## calcium in Fm-3m, gallium dissolved at low concentration
ML-r²SCAN results
heat of solution from its element: -0.40 eV

## Ba2P2Se6 in P21/c, Sb on Se's site
ML-r2SCAN+rVV10 with HSE06 band edges results
remark: further charges may be stable
transition level above valence band (0/-1): 1.44 eV

## AlSb(001) contacted by Ta2AlC
ML-r²SCAN results
interface energy: 1.28 J/m²

## strontium stannate in Imma, strontium vacancy (V_Sr) diffusion, ion charge: 2, path: the easiest
ML-r2SCAN on a learned potential's paths results
migration barrier: 3.51 eV

## 4H-SiC(000-1) contacted by Ho
ML-r2SCAN with HSE06 band edges results
remark: this method failed a lab check; 4f levels left out
electron barrier: 2.20 eV

## CuNiSi2O6 in R3m
ML-r2SCAN+U+rVV10 results
shear modulus: 45.3 GPa

## Ta(110) contact to ML BiOBr
ML-r2SCAN+rVV10 results
unrelaxed work of separation: 0.65 J/m²

## In2NaUBr6 in P-1
ML-r2SCAN+U results
estimated band gap: 1.92 eV

## Sc3C3N(021) slab in C2/m
ML-GGA-PBEsol results
work function: 3.04 eV

## Ca2Cu3ZnAs4 in P4/mmm
ML-r²SCAN results
plasma frequency: 4.48 eV

## Ca2LaPt3 in Cmmm, neutral vacancy on the platinum sublattice, Pt-rich conditions
ML-r²SCAN results
defect formation energy: 1.62 eV

## HfSe2S in P21/m, sulfur-on-hafnium antisite
ML-r2SCAN with HSE06 band edges results
remark: further charges may be stable
transition level above valence band (+1/0): 0.20 eV